SnCdCu2S3Se [C2/m, No. 12] | ML-r²SCAN+rVV10 | mean electron mass: 0.101 electron masses
CuK2Cl4 [P4_2/mnm, No. 136] | ML-r²SCAN+U+rVV10 | mean electron mass: 13.6 electron masses
Os2Tc3Na5Cl25 [C2/m, No. 12] | ML-r²SCAN+rVV10 | mean electron mass: 17.8 electron masses
PuPtCa2O6 [C2/m, No. 12] | ML-DFT-r2SCAN | mean electron mass: 5.7 electron masses
Si24H32FeN8O4 [P-1] | ML-r²SCAN+rVV10 | mean electron mass: 10.0 electron masses
BeCdTe2 [P-62c, No. 190] | ML-r²SCAN+rVV10, without spin-orbit coupling, over all directions | mean electron mass: 0.43 electron masses
ZrO(NO3)2 [P-31c] | ML-r²SCAN+rVV10 | mean electron mass: 2.75 electron masses
Fr2OHCl [P2_1/m, No. 11] | ML-r²SCAN+rVV10 | mean electron mass: 0.35 electron masses